Formula, Space group, Case, Method, Remark, Result
crystalline Nb3YN4 deposited on a-Al2O3, -, -, ML-r²SCAN, a learned potential made the glass, unrelaxed work of adhesion 1.6 J m⁻²
Cu8Al8RuW7N24, P1, -, ML-HSE06, -, estimated bandgap energy 1.5 eV
Fe0.69B0.22C0.09 glass, -, -, ML-r²SCAN, a learned potential made the glass, density ρ 7.1 g/cm3
NdCa4P12, Im-3, "Ca and Nd on each other's sites, charge: 0", ML-r²SCAN, -, site-exchange energy for two neighboring atoms 0.2 eV
crystalline MoPtN2 deposited on a-HfO2, -, -, ML-r²SCAN, a learned potential made the glass; this method failed a lab check, effective work function (EWF) 4.5 eV
Cs2Mg3CuBiSb2, P21/m, -, ML-r2SCAN and r2SCAN+rVV10, -, static dielectric constant ε0 13
NaH3P2O6, P21/c, -, ML-r²SCAN, -, hole mass 15 m_0
Co3WN4, I-42m, -, ML-r²SCAN, -, estimated bandgap energy 0.0 eV